Properties predicted by machine learning for materials that may not exist.

VOF (P41212) | ML-r²SCAN+U and HSE06 | εs 10.6
FrGa(SeO4)2 (P-4c2, No. 116) | ML-r²SCAN and HSE06 | electronic dielectric constant 2.68
RbFe2N2 (I4/mmm, No. 139) | ML-r²SCAN | modulus of rigidity 35.3 GPa
TaTi6NbIn4 (P4/mmm) | ML-r²SCAN | heat of formation -0.19 eV atom⁻¹
BaCuO2 (Cmcm), (110) surface, from the bulk band edges | ML-HSE | ionisation energy 3.66 eV
Nb6PtSn (Pm-3, No. 200) | ML-r²SCAN (remark: without LO-TO splitting) | highest optical phonon frequency at Γ 247 cm⁻¹
K3Sr2US6 (C2/m, No. 12), Nb dopant on a U site | ML-r²SCAN+rVV10 with HSE06 band edges (remark: further charges may be stable) | ε(1-/0) − Ev 2.39 eV
amorphous germanium-arsenic-tellurium (35 at.% Ge, 20 at.% As and 45 at.% Te) | ML-r²SCAN+D3 (remark: a learned potential made the glass) | predicted gap without tail states 1.00 eV
Ba4Cr3S (R-3m, No. 166) | ML-r²SCAN+rVV10 | heat of formation -0.38 eV atom⁻¹
CrNb electrode on amorphous Al2O3 | ML-r²SCAN (remark: a learned potential made the glass) | rigid work of separation 2.66 J/m2
MgGe(TeO4)3 (R3m, No. 160) | ML-r²SCAN | εs 10.1
CaIn2S4 (Pnma, No. 62) | ML-r²SCAN | mh 1.41 m_e